{"compound": "rhombohedral Sc4SiBTe4", "space_group": "R-3m", "method": "ML-r²SCAN", "bulk modulus [GPa]": 40.3}
{"compound": "triclinic HgAuF5", "space_group": "P-1", "system": "Vac_Au", "method": "ML-HSE06", "remark": "further charges may be stable", "transition level above valence band (+1/0) [eV]": 0.77}
{"compound": "Zn0.58Ge0.2W0.18Al0.04Ox glass", "method": "ML-r2SCAN+rVV10", "remark": "a learned potential made the glass", "formation energy [eV/atom]": -1.87}
{"compound": "cubic BaIn2", "space_group": "Fd-3m", "method": "ML-r2SCAN, quasi-harmonic to first order", "mean linear thermal expansion at 300 K by r2SCAN [10⁻⁶/K]": 20.3}